Calculated results with some random noise added

bixbyite In2O3 in Ia-3, N on O's site next to Zn on In's site; approximate HSE06; charge-state transition level (+1/+2) referenced to the VBM 1.52 eV
wurtzite GaN in P63mc, Mg on Ga's site next to Mn on Ga's site; approximate HSE06; charge-state transition level (−1/0) referenced to the VBM 1.26 eV
3C-gallium phosphide, nearest-neighbor Mg_Ga–Hᵢ pair; approximate HSE06; charge-state transition level (−2/0) referenced to the VBM 1.69 eV
4H-silicon carbide, nearest-neighbor Vac_C–Vac_C pair; approximate HSE06; charge-state transition level (+1/+2) referenced to the VBM 1.59 eV
HfZrO4 in Pc, N on O's site next to Sr on Hf's site, an ordered alloy; approximate HSE06; charge-state transition level (0/+1) referenced to the VBM 1.81 eV
h-boron nitride in #194, nearest-neighbor Be_B–C_N pair; approximate HSE06; charge-state transition level (−1/0) referenced to the VBM 1.75 eV
m-zirconia, nearest-neighbor N_O–Y_Zr pair; approximate HSE06; charge-state transition level (−2/+1) referenced to the VBM 2.6 eV
zinc-blende ZnSe in F-43m, In on Zn's site next to a vacancy of Zn; approximate HSE06; charge-state transition level (−1/0) referenced to the VBM 0.31 eV
HfO2 in Pca21, La on Hf's site next to Mg on Hf's site; approximate HSE06; charge-state transition level (−3/−1) referenced to the VBM 1.59 eV
IGZO in #10, nearest-neighbor N_O–Vac_In pair, ordered alloy phase; approximate HSE06 (remark: N_O–v_In(+4) may not be converged; N_O–v_In(+2) may not be converged); charge-state transition level (+2/+4) referenced to the VBM 0.74 eV
diamond-cubic germanium in #227, nearest-neighbor N_Ge–Vac_Ge pair; approximate HSE06; charge-state transition level (−1/0) referenced to the VBM 0.01 eV
A-lanthanum oxide, point defect N_O; approximate HSE06 (remark: the host may rearrange around N_O(+7); N_O(+7) may not be converged; the host may rearrange around N_O(+5); N_O(+5) may not be converged); charge-state transition level (+5/+7) referenced to the VBM 0.41 eV
α-Al2O3 in R-3c, F on O's site next to a vacancy of O; approximate HSE06; charge-state transition level (+2/+3) referenced to the VBM 2.77 eV
alpha-quartz silica, point defect S_O; approximate HSE06 (remark: S_O(+2) may not be converged; the host may rearrange around S_O(+2)); charge-state transition level (+1/+2) referenced to the VBM 0.29 eV
diamond cubic Si in Fd-3m, Sb on Si's site next to interstitial Si; approximate HSE06 (remark: Sb_Si–Si_i(+1) is lower with its parts further apart); charge-state transition level (0/+1) referenced to the VBM 1.08 eV
w-aluminum nitride, nearest-neighbor Ga_Al–Ge_Al pair; approximate HSE06; charge-state transition level (−1/+1) referenced to the VBM 4.9 eV
zinc-blende Si₀.₅Ge₀.₅, point defect Vac_Ge, ordered alloy phase; approximate HSE06 (remark: v_Ge(-1) can rearrange into a lower defect; v_Ge(-2) can rearrange into a lower defect); charge-state transition level (−2/−1) referenced to the VBM 0.75 eV
zirconium silicate in #141, nearest-neighbor Al_Si–N_O pair; approximate HSE06 (remark: the host may rearrange around Al_Si–N_O(+2)); charge-state transition level (−1/+2) referenced to the VBM 2.51 eV
argutite (germanium dioxide), nearest-neighbor As_Ge–F_O pair; approximate HSE06; charge-state transition level (0/+2) referenced to the VBM 2.67 eV
cubic diamond (carbon), nearest-neighbor Be_C–Vac_C pair; approximate HSE06; charge-state transition level (−2/−1) referenced to the VBM 2.28 eV
cubic yttrium oxide in #206, nearest-neighbor Si_Y–Zr_Y pair; approximate HSE06; charge-state transition level (−2/−1) referenced to the VBM 5.45 eV
rutile SnO2 in P42/mnm, vacancy of O next to a vacancy of O; approximate HSE06 (remark: v_O–v_O(+4) may not be converged); charge-state transition level (+2/+4) referenced to the VBM 1.02 eV
β-gallium oxide, nearest-neighbor Li_Ga–Zr_Ga pair; approximate HSE06; charge-state transition level (0/+1) referenced to the VBM 1.43 eV
hafnon (hafnium silicate), nearest-neighbor Si_Hf–Ti_Hf pair; approximate HSE06; charge-state transition level (0/+1) referenced to the VBM 0.8 eV